Estimates, from a fitted model

Columns: ML-estimated lattice parameter a [Å]; ML-estimated incompressibility [GPa]
CuHIF4 (space group R-3), 9.5 18.8
CsHgSbO3Cl2 (space group P6_3/mmc), 6.28 25.2
LaIr4As11Sn (space group Im-3), 8.7 136
Fe4Ni3Zn3O12 (space group I4/mcm), 6.9 177
Au17La2 (space group R-3m), 9.1 126
ErBa3PO3 (space group P6_3/mmc), 5.35 59
Sr2Mn0.85As0.15O2Cu1.5Se2 (space group I4/mmm), 4.10 66
InIrDy4 (space group F-43m), 12.2 75